Surrogate-model predictions for known or invented materials (not simulated directly)

amorphous Si-Sr-Ta-O (cation ratio Si:Sr:Ta = 45:39:16) | ML-DFT (r2SCAN) (remark: a learned potential made the glass) | formation energy -3.12 eV/atom
amorphous Ge15Si9Ga4Se44Te28 | ML-r2SCAN+D3 (remark: a learned potential made the glass) | formation energy -0.17 eV/atom
amorphous Si-Sr-Sc-La-O (cation ratio Si:Sr:Sc:La = 62:15:13:10) | ML-DFT (r2SCAN) (remark: a learned potential made the glass) | formation energy -3.18 eV/atom
amorphous (Ge₀.₆₂Ti₀.₃₈)O₂ | ML-DFT (r2SCAN) (remark: a learned potential made the glass) | formation energy -2.43 eV/atom
amorphous antimony-tellurium (26 at.% Sb and 74 at.% Te) | ML-r2SCAN+D3 (remark: a learned potential made the glass) | formation energy 0.03 eV/atom
amorphous Si-Sc-Mg-O (cation ratio Si:Sc:Mg = 59:22:19) | ML-DFT (r2SCAN) (remark: a learned potential made the glass) | formation energy -3.08 eV/atom
amorphous Si₂₅.₁Ta₈.₄O₅₇.₂N₉.₃ | ML-DFT (r2SCAN) (remark: a learned potential made the glass) | formation energy -2.59 eV/atom
amorphous silicon-sulfur (8 at.% Si and 92 at.% S) | ML-r2SCAN+D3 (remark: a learned potential made the glass) | formation energy -0.13 eV/atom
amorphous arsenic-tellurium (51 at.% As and 49 at.% Te) | ML-r2SCAN+D3 (remark: a learned potential made the glass) | formation energy 0.12 eV/atom
amorphous gallium-silicon-arsenic-tellurium (12 at.% Ga, 20 at.% Si, 31 at.% As and 37 at.% Te) | ML-r2SCAN+D3 (remark: a learned potential made the glass) | formation energy -0.03 eV/atom
amorphous Si57Mg43 oxynitride with 30% N | ML-DFT (r2SCAN) (remark: a learned potential made the glass) | formation energy -2.32 eV/atom
amorphous Si-doped Al₂O₃ (21 cation % Si) | ML-DFT (r2SCAN) (remark: a learned potential made the glass) | formation energy -3.07 eV/atom